# Output of a DFT surrogate for materials that may not exist

Calculations on the Zr-Ti-Co compound Zr4TiCo (P4/mcc, #124) with ML-DFT (r2SCAN) yield a resistivity times mean free path along best axis of 18.0 ×10⁻¹⁶ Ω m².